Approximate values from a learned model for materials that may not exist (not first-principles results).

Q: What does ML-r²SCAN give for Co3TiC3 (Cm)?
A: The mass density is 6.60 g/cm3.

Q: What does ML-r2SCAN+U+rVV10 give for Mg3Mo7O24 (P-1)?
A: The mass density is 3.76 g/cm3.